monoclinic Y₃InAl₃ (C2/m, monoclinic) | ML-DFT (r2SCAN) | bulk modulus B0 69 GPa
monoclinic Sc₃NiTe₄PbSe (C2, monoclinic) | ML-hybrid DFT (HSE06) | estimated bandgap energy 0.58 eV
tetragonal Ti₂Mn₁₂Ga₃Mo₁₀ (1 0 5) surface (I4/mmm, tetragonal) | ML-DFT (r2SCAN) | work function Φ 4.31 eV
Zn3ScN3 (P63/mmc), Be on Zn's site | ML-hybrid DFT (HSE06) (remark: further charges may be stable) | trap level Et − Ev (0/-) 1.87 eV